Neural-network predictions for real and hypothetical materials.

With ML-RPBE, we obtain for tetragonal Zr2Fe7Re(110) (I4/mmm, tetragonal) an energy of hydrogen adsorption with the revised Perdew–Burke–Ernzerhof (RPBE) functional of -0.8 eV. Calculations on the Sr0.5Pb0.5Sn0.75Ti0.25O3–BaHf0.25Ge0.75O3 heterointerface on La0.5Bi0.5In0.5Lu0.5O3(001) with an ML model of a dielectric-dependent hybrid + spin-orbit coupling (remark: this method failed a lab check) yield a VBO (Sr0.5Pb0.5Sn0.75Ti0.25O3 − BaHf0.25Ge0.75O3) of 0.5 eV.